Predictions of a model fitted to DFT for real and hypothetical materials (not calculations)

We ran ML-r2SCAN+rVV10 with HSE06 band edges on 1L BiOCl contacted by Tl(0001) (remark: this method failed a lab check) and found that its electron injection barrier is -0.42 eV.
When a (100)-oriented surface of TlBa2TaO6 (space group P21/c) is calculated with ML-r2SCAN meta-GGA, the E_surf is 1.03 J/m².
We ran ML-r2SCAN+rVV10 on V2AlC(0001) [P63/mmc] deposited on 4H SiC(0001)B, fit 4 (remark: this method failed a lab check) and found that its ideal work of separation is 5.82 J/m².
When a Te vacancy defect (Vac_Te) in Li3ScTe4 (space group P-43m) is calculated with ML-HSE06 hybrid DFT (remark: further charges may be stable), the acceptor ionization energy (0/−) is 1.56 eV.
We ran ML-r2SCAN meta-GGA on Au alloyed with Pb (T = 400 K) and found that its GB segregation free energy is -0.51 eV.
We ran ML-r2SCAN+rVV10 on CsRb2SrCl5 (space group Immm) and found that its conduction-band effective mass is 0.48 mₑ.
We ran an ML model of a learned potential on amorphous Sb42Mg36Al16Ta6 oxide and found that its mass density is 4.30 g/cm^3.
We ran ML-DFT (PBEsol) on a (104)-oriented surface of CaAg3 (space group P4/nmm) and found that its workfunction is 3.45 eV.